Machine-learning estimates, not calculations

cubic TbHg(111) on top of cubic YH2(110) by ML-estimated r2SCAN+rVV10 => work of separation 1.9 J m⁻²
cubic TiRu(100) on top of tetragonal Ta2Ni(211) by ML-estimated r2SCAN+rVV10 => work of separation 5.1 J m⁻²
Sb(0001) on PtCoO2(01−12) (delafossite structure) by ML-estimated r2SCAN+rVV10 (remark: this method has passed no lab check, and failed one on pairs that react) => work of separation 0.9 J m⁻²
Cmcm HfSi2(010) on Fd-3m La2Sn2O7(100) by ML-estimated r2SCAN+rVV10 (remark: this method failed a lab check: work of separation) => work of separation 2.9 J m⁻²
cubic YB12(100) on top of orthorhombic Y3TaO7(010) by ML-estimated r2SCAN+rVV10 (remark: this method failed a lab check: work of separation) => work of separation 1.5 J m⁻²
Imm2 Cu2GeTe3(101) on Pm-3m TiRe(111) by ML-estimated r2SCAN+rVV10 => work of separation 3.5 J m⁻²
cubic Laves phase ScNi2(100) on top of hexagonal NbN(10-10) by ML-estimated r2SCAN+rVV10 => work of separation 3.2 J m⁻²
Fm-3m LiI(100) on P63/mmc Sc2O2S(0001) by ML-estimated r2SCAN+rVV10 => work of separation 0.3 J m⁻²
α-MoGe2(100) on top of orthorhombic InBr(110) by ML-estimated r2SCAN+rVV10 (remark: this method failed a lab check: work of separation) => work of separation 0.8 J m⁻²
tetragonal W5Si3(101) on top of tetragonal FePd(101) by ML-estimated r2SCAN+rVV10 => work of separation 3.9 J m⁻²
B27-TiB(001) on top of hexagonal YGa2(10-11) by ML-estimated r2SCAN+rVV10 => work of separation 2.9 J m⁻²
orthorhombic Ag2SeO4(001) on top of monoclinic LuNbO4(110) by ML-estimated r2SCAN+rVV10 => work of separation 0.9 J m⁻²
Cmce Ba5Sb4(100) on Fm-3m BaSe(100) by ML-estimated r2SCAN+rVV10 => work of separation 0.5 J m⁻²
Pnma NiSi(001) on Fm-3m TbTe(100) by ML-estimated r2SCAN+rVV10 => work of separation 1.6 J m⁻²
cubic NaCl(110) on top of rhombohedral LaAlO3(01-12) by ML-estimated r2SCAN+rVV10 => work of separation 0.7 J m⁻²
cubic ErSb(100) on top of cubic Si(100) by ML-estimated r2SCAN+rVV10 (remark: this method failed a lab check: work of separation) => work of separation 1.3 J m⁻²